1. Ga₂Pt₂Zn (space group P2₁/c), point defect V_Pt⁰, Pt-rich: ML-DFT-r2SCAN defect formation energy 1.84 eV
2. SnInSiTeSe (space group P3m1), point defect V_Se⁰, Se-rich: ML-DFT-r2SCAN defect formation energy 2.54 eV
3. SnKSbTe₃ (space group P2₁/m), point defect V_K⁰, K-rich: ML-DFT-r2SCAN defect formation energy 2.46 eV
4. AlLa₃C₂ (space group P6₃/mmc), point defect V_Al⁰, Al-rich: ML-DFT-r2SCAN defect formation energy 0.69 eV
5. FeMn₂B₂ (space group P4/mbm), point defect V_B⁰, B-rich: ML-DFT-r2SCAN defect formation energy 1.79 eV
6. Y4Sc2Si6Ir6C3 (space group Pmmm), neutral Si vacancy, Si-rich: ML-DFT-r2SCAN defect formation energy 2.54 eV
7. AlLiO₂ (space group I4̄2d), point defect V_Li⁰, Li-rich: ML-r2SCAN+rVV10 defect formation energy 6.15 eV
8. OsTa₈ (space group I4/mmm), point defect V_Os⁰, Os-rich: ML-DFT-r2SCAN defect formation energy 3.70 eV
9. Be₂Si₂As₃N (space group C2), point defect V_As⁰, As-rich: ML-DFT-r2SCAN defect formation energy 3.03 eV
10. SnGa₂GeP₂Se₉ (space group P3̄1m), point defect V_Ge⁰, Ge-rich: ML-r2SCAN+rVV10 defect formation energy 0.61 eV
11. double perovskite ZrMgLa₂O₆, point defect V_La⁰, La-rich: ML-DFT-r2SCAN defect formation energy 13.26 eV
12. IrV₆Se₂ (space group C2/m), point defect v_V⁰, V-rich: ML-DFT-r2SCAN defect formation energy 1.20 eV
13. Hf4Ge3Si (space group P21/m), neutral Ge vacancy, Ge-rich: ML-DFT-r2SCAN defect formation energy 2.09 eV
14. MgSc2SnO6 (space group R-3), neutral O vacancy, O-rich: ML-DFT-r2SCAN defect formation energy 4.94 eV
15. Al₈BeZn₃O₁₆ (space group P6₃mc), point defect V_Be⁰, Be-rich: ML-DFT-r2SCAN defect formation energy 9.08 eV
16. Mo₅MnTbS₈ (space group P1), point defect V_Mn⁰, Mn-rich: ML-DFT-r2SCAN defect formation energy 1.46 eV